Compound; Symmetry; Functional; Cohesion energy calculated with SO coupling [eV/atom]
yttrium platinum antimonide (Y6PtSb2); No. 162; ML-r2SCAN+rVV10; 4.99
Y6Ni2Ag intermetallic; No. 71; ML-r2SCAN; 4.34
ytterbium ruthenium boride (YbRuB4); No. 191; ML-r2SCAN; 6.07
K2HgSeBr2; No. 36; ML-r2SCAN+rVV10; 2.63
Th2Pd6Ge; Fm-3m; ML-r2SCAN; 5.20
Co2Rh9Ir; P4/mmm; ML-r2SCAN; 5.21
nickel palladium platinum oxide (NiPd2PtO6); No. 65; ML-r2SCAN; 4.21
TlSbB2O6; No. 9; ML-r2SCAN; 5.33